# A fitted model's guesses for known or invented materials (not first-principles results)

At the ML-r²SCAN level, amorphous SiO2/HfO2 with an oxide layer of 50% Pr and 50% Ta (remark: a learned potential made the glass; this method failed a lab check; the HfO2 is largely crystalline) shows a threshold voltage shift of -0.326 V.